Estimates, from a fitted model

Columns: ML-estimated thermal conductivity κ [W/(m K)]; ML-estimated Young's modulus [GPa]; ML-estimated point of fusion [K]; ML-estimated volume per atom [Å³]; ML-estimated highest phonon frequency [cm⁻¹]
As2Cu (P21/c) 9.6, 100, 865, 18.48, 271
BaTiGa2S6 0.81, 59, 1288, 22.9, 459
EuFe2As1.67P0.33 (I4/mmm) 2.83, 100, 1437, 17.99, 319
Ba3Sb4Sn2 (C2/c) 1.29, 48, 1214, 36.6, 165
Zn0.93Cd0.07Te 5.6, 59, 1428, 28.4, 189
Ca4ScB3O10 2.62, 120, 1735, 11.94, 1334
Ba3Cl3P 1.20, 42, 1380, 35.2, 226
CrO7VW 3.03, 100, 1512, 13.87, 1013